# Learned estimates of DFT results for materials that may not exist

With ML-r2SCAN, we obtain for V₂InRu intermetallic in Fm3̄m a DOS(EF) of 0.6 per eV per atom.
With ML-r2SCAN, we obtain for the scandium copper hafnium sulfide ScCuHfS₄ in Imma an estimated volume deformation potential of the minimum direct band gap of 2.8 eV.
With ML-r2SCAN+rVV10, we obtain for amorphous La₀.₅₇Nb₀.₃₂Ta₀.₁₁O₁.₉₃ (remark: a learned potential made the glass) a mean bond length ⟨d⟩ of 2.31 Å.
Calculations on the calcium indium oxide Ca₂In₂O₅ in R3m with ML-r2SCAN yield a theoretical density of 4.9 g/cm3.